Surrogate-model predictions

ML-r2SCAN meta-GGA gives migration of the Mo interstitial in ZrO2 (#14) (monoclinic, q = +6) a migration barrier of 2.21 eV. ML-estimated r2SCAN meta-GGA gives vacancy-assisted diffusion of substitutional S on C sites in SiC (#186) (4H, q = -2) a migration barrier of 4.04 eV. ML-predicted HSE06 hybrid DFT gives vacancy-assisted diffusion of substitutional Se on N sites in BN (#216) (zinc-blende, q = +2) a migration barrier of 7.13 eV. ML-estimated r2SCAN meta-GGA gives vacancy-assisted diffusion of substitutional W on Be sites in BeO (#186) (wurtzite, q = 0) a migration barrier of 2.8 eV.